Estimates from a network trained on simulations for known or invented materials (not first-principles results)

1. amorphous Te66Al34 oxide: ML-r2SCAN with HSE06's shift (remark: a learned potential made the glass; this method failed a lab check) estimated Tauc optical gap 3.79 eV
2. InP–Ge heterointerface on a (001) GaAs substrate: ML-HSE06+SOC (remark: this method failed a lab check) band offset VBM(InP) − VBM(Ge) -0.81 eV